# ML estimates for real and hypothetical materials (not simulated directly)

Calculations on CuGeP2O7 (P-1) with ML-r2SCAN and HSE06 yield a clamped-ion dielectric permittivity ε(∞) of 3.02.
With ML-r2SCAN+rVV10, we obtain for the (0001) surface of ZnBr2 (P-3m1) a valence band maximum below the vacuum level of 7.31 eV.